# A fitted model's guesses for real and hypothetical materials (not simulated directly)

With ML-r2SCAN shifted to the HSE06 gap, we obtain for Ba₂Ca₂GdBiSb₂O₁₂ [P-1, no. 2] a birefringence at a wavelength of 589 nm of 0.0218.
Calculations on AgBiF₄ (silver bismuth fluoride) [Cmcm, no. 63] with ML-r2SCAN shifted to the HSE06 gap yield a birefringence at a wavelength of 589 nm of 0.048.
With ML-r2SCAN shifted to the HSE06 gap, we obtain for Cs3Cr2TiS6 [C2/m] a birefringence at a wavelength of 589 nm of 0.52.
With ML-r2SCAN shifted to the HSE06 gap, we obtain for Mo₂O₄(As₂O₇) [Pnma, no. 62] a birefringence at a wavelength of 589 nm of 0.087.
Calculations on C₆H₂₂Cl₄O₂Sn [P-1, no. 2] with ML-r2SCAN+rVV10 shifted to the HSE06 gap yield a birefringence at a wavelength of 589 nm of 0.031.
With ML-r2SCAN shifted to the HSE06 gap, we obtain for Fr₂Ti₂VBiWO₁₂ [Ibca, no. 73] a birefringence at a wavelength of 589 nm of 0.043.
With ML-r2SCAN+rVV10 shifted to the HSE06 gap, we obtain for Cs2NaBAs2 [Ibam] a birefringence at a wavelength of 589 nm of 0.61.
Calculations on KIn₂CaBr₆ (potassium indium calcium bromide) [P-1, no. 2] with ML-r2SCAN+U+rVV10 shifted to the HSE06 gap yield a birefringence at a wavelength of 589 nm of 0.095.
With ML-r2SCAN shifted to the HSE06 gap, we obtain for LiAlF₄ (lithium aluminum fluoride) [P2₁/c, no. 14] a birefringence at a wavelength of 589 nm of 0.0104.
Calculations on C5H7I3N2 [P-1] with ML-r2SCAN shifted to the HSE06 gap yield a birefringence at a wavelength of 589 nm of 1.06.
With ML-r2SCAN shifted to the HSE06 gap, we obtain for Ba₂BiScO₆ (barium bismuth scandium oxide) [P2₁/c, no. 14] a birefringence at a wavelength of 589 nm of 0.0097.
With ML-r2SCAN+rVV10 shifted to the HSE06 gap, we obtain for BeF₂ (beryllium fluoride) [C2/m, no. 12] a birefringence at a wavelength of 589 nm of 0.0070.
Calculations on La₂SeS₂ [Immm, no. 71] with ML-r2SCAN+rVV10 shifted to the HSE06 gap yield a birefringence at a wavelength of 589 nm of 0.171.
With ML-r2SCAN shifted to the HSE06 gap, we obtain for Ge₂NiO₅ [Cmcm, no. 63] a birefringence at a wavelength of 589 nm of 0.039.
Calculations on Rb₂AlRuNOF₈ [P1, no. 1] with ML-r2SCAN shifted to the HSE06 gap yield a birefringence at a wavelength of 589 nm of 0.229.
With ML-r2SCAN shifted to the HSE06 gap, we obtain for GeRhTe [P2₁, no. 4] a birefringence at a wavelength of 589 nm of 0.58.